These calculated values have been blurred a little, so none is exact

monoclinic ZrO2, Y replacing a Zr atom beside Ge replacing a Zr atom / approximate HSE06 (remark: the host may rearrange around Ge_Zr–Y_Zr(+1); the host may rearrange around Y_Zr(+1)) / binding energy (positive if they attract) (Fermi level at the host's own trapped hole's level): 0.39 eV
monoclinic HfO2, F on O's site next to S on O's site / approximate HSE06 (remark: a level of F_O–S_O may be missing) / association energy for F_O(0) + S_O(-1) → F_O–S_O(-1): 0.79 eV